Estimated by a model fitted to DFT

- cubic PdAs2(111)/trigonal Mg4Ta2O9(0001): ML-predicted r2SCAN+rVV10 (remark: this method failed a lab check: work of separation) work of separation 0.9 J/m²
- tetragonal CaHBr(001)/cubic AlAs(110): ML-predicted r2SCAN+rVV10 work of separation 0.2 J/m²
- tetragonal Mo2B(211)/tetragonal BiOI(001): ML-predicted r2SCAN+rVV10 (remark: this method failed a lab check: work of separation) work of separation 0.8 J/m²
- cubic HfW2(110)/orthorhombic Sb2S3(100): ML-predicted r2SCAN+rVV10 (remark: this method failed a lab check: work of separation) work of separation 3.6 J/m²
- tetragonal Ta2B(101)/orthorhombic RuP2(010): ML-predicted r2SCAN+rVV10 (remark: this method failed a lab check: work of separation) work of separation 3.6 J/m²
- cubic NdPt2(111)/hexagonal Pd2Si(0001): ML-predicted r2SCAN+rVV10 work of separation 3.1 J/m²
- tetragonal ZnSnAs2(110)/cubic InSb(110): ML-predicted r2SCAN+rVV10 work of separation 0.7 J/m²
- cubic Ag(110)/tetragonal InGaSb2(112) [zincblende (110)]: ML-predicted r2SCAN+rVV10 (remark: this method failed a lab check: work of separation) work of separation 1.1 J/m²
- tetragonal Hf3Ge2(111)/tetragonal Ta2Si(101): ML-predicted r2SCAN+rVV10 work of separation 3.6 J/m²
- tetragonal VNi3(001)/tetragonal HfH2(101): ML-predicted r2SCAN+rVV10 work of separation 3.6 J/m²
- HfO2(110) [Pca2_1]/hexagonal MoS2(0001): ML-predicted r2SCAN+rVV10 work of separation 0.5 J/m²
- orthorhombic Ag2O3(010)/GaSe(0001) [P-6m2]: ML-predicted r2SCAN+rVV10 work of separation 0.7 J/m²
- monoclinic InNbO4(110)/orthorhombic CaTiO3(100): ML-predicted r2SCAN+rVV10 work of separation 1.8 J/m²
- monoclinic Pt3Si(11-1)/cubic HgF2(110): ML-predicted r2SCAN+rVV10 (remark: this method failed a lab check: work of separation) work of separation 2.1 J/m²
- trigonal Sc2C(01-11)/cubic CsBr(110): ML-predicted r2SCAN+rVV10 (remark: this method failed a lab check: work of separation) work of separation 0.7 J/m²
- hexagonal Ti3AlC2(0001)/cubic HfB12(100): ML-predicted r2SCAN+rVV10 work of separation 5.2 J/m²
- orthorhombic MgB4(100)/tetragonal TlInTe2(100): ML-predicted r2SCAN+rVV10 work of separation 0.5 J/m²
- trigonal PtSe2(0001)/tetragonal Ta3B2(100): ML-predicted r2SCAN+rVV10 work of separation 1.9 J/m²
- rhombohedral NaTmS2(10-14)/rhombohedral NaHoS2(10-14): ML-predicted r2SCAN+rVV10 work of separation 1.3 J/m²
- orthorhombic HfSi2(010)/cubic ZnSe(100): ML-predicted r2SCAN+rVV10 (remark: this method failed a lab check: work of separation) work of separation 1.7 J/m²
- tetragonal Co2B(101)/orthorhombic SrSn(001): ML-predicted r2SCAN+rVV10 work of separation 2.1 J/m²
- orthorhombic HfSi2(010)/cubic RuS2(100): ML-predicted r2SCAN+rVV10 (remark: this method failed a lab check: work of separation) work of separation 2.7 J/m²
- I4/mmm Ba2PbO4(001) on F-43m AlSb(100): ML-predicted r2SCAN+rVV10 work of separation 1.7 J/m²
- cubic LaZn(110)/cubic LiAlGe(110): ML-predicted r2SCAN+rVV10 (remark: this method failed a lab check: work of separation) work of separation 1.8 J/m²
- Fm-3m Ir2P(100) on P-3m1 La2O3(0001): ML-predicted r2SCAN+rVV10 (remark: this method failed a lab check: work of separation) work of separation 1.6 J/m²
- hexagonal Zr5Ge3(10-10)/cubic Si(111): ML-predicted r2SCAN+rVV10 (remark: this method failed a lab check: work of separation) work of separation 3.5 J/m²
- trigonal TiTe2(0001)/monoclinic MoO2(100): ML-predicted r2SCAN+rVV10 work of separation 0.5 J/m²
- trigonal HfTe2(0001)/tetragonal Si3Ge(210) [diamond structure (310)]: ML-predicted r2SCAN+rVV10 (remark: this method failed a lab check: work of separation) work of separation 0.5 J/m²
- Tl(0001)/N-terminated antiperovskite-type Ti3AlN(111) interface: ML-predicted r2SCAN+rVV10 (remark: this method has passed no lab check, and failed one on pairs that react) work of separation 1.2 J/m²
- cubic ZrRh3(100)/hexagonal LaCu2(10-11): ML-predicted r2SCAN+rVV10 work of separation 3.8 J/m²
- orthorhombic SrRuO3(010)/hexagonal Tl(0001): ML-predicted r2SCAN+rVV10 work of separation 1.3 J/m²
- P213 CoSi(110) on P4/mmm PdHg(110): ML-predicted r2SCAN+rVV10 work of separation 2.4 J/m²